Surrogate-model predictions

* 4H-silicon carbide, defect pair of substitutional Bi on the C site and interstitial Mn: ML-HSE06 binding energy (positive if they attract) (Bi_C(+1) + Mn_i(+1) → Bi_C–Mn_i(+2)) 0.07 eV
* α-aluminum oxide, defect pair of substitutional Be on the Al site and interstitial Cu: ML-estimated HSE06 binding energy (positive if they attract) (between neutral defects) 7.64 eV
* m-hafnia, defect pair of substitutional Ba on the Hf site and a Hf vacancy: estimated HSE06 binding energy (positive if they attract) (between neutral defects) 2.66 eV
* wurtzite gallium(III) nitride (P6₃mc), defect pair of substitutional Ge on the Ga site and interstitial Cr: ML-predicted HSE06 binding energy (positive if they attract) (between neutral defects) 0.2 eV